Estimates, from a fitted model

Table. ML-estimated Debye characteristic temperature [kelvin].
LuPd<sub>4</sub>P<sub>2</sub> | 251
InCo<sub>3</sub>C [No. 221] | 426
Gd<sub>2</sub>Ta<sub>5</sub>Sn<sub>2</sub>Pd<sub>2</sub>Pt<sub>2</sub> | 257
In0.83Hg0.17 | 104
TaFe<sub>1.03</sub>Mg<sub>0.2</sub>Te<sub>3</sub> | 171
Na<sub>0.782</sub>Ba<sub>0.068</sub>Ir<sub>4</sub>As<sub>12</sub> | 295
PdIn1.07Bi0.93 | 172
CaPtP | 291
GdCo4.87Ni0.13 | 336
BaNd<sub>2</sub>Mg<sub>5</sub>Ni<sub>2</sub>O<sub>11</sub> | 495
Hf(CrS4)2 | 281
NaNiAs | 257
B<sub>0.79</sub>Mo<sub>5</sub>P<sub>2.21</sub> [No. 140] | 481
Ba2MgTe0.16W0.84O6 | 430
Ir$_{2}$P$_{2}$Sm | 296
CeBNi<sub>3</sub> | 322
SiGePt [No. 62] | 308
Cr<sub>1.089</sub>Al<sub>0.121</sub>Te<sub>2</sub> | 198
Sr0.8Ba0.2Ni2As2 | 242
Ti<sub>2</sub>InC<sub>0.23</sub>N<sub>0.77</sub> | 469
NIr2Si2 | 320
Nb2In0.16Sn0.84C | 369
YAgGe [No. 189] | 334
BaY2Mg2Sb2P2 | 281
ZrAu<sub>2</sub> | 223
GdAl<sub>4</sub>Co | 428
Ag3Sb0.25As0.75 | 184
Cr<sub>2.97</sub>V<sub>0.03</sub>C<sub>2</sub> | 751
Cs<sub>9</sub>Nb<sub>2</sub>O<sub>22</sub> | 182
Pr<sub>2.9</sub>Dy<sub>0.1</sub>Pb<sub>13</sub>Co<sub>4</sub> | 167
YSbGe | 292
ScSiIrRu | 436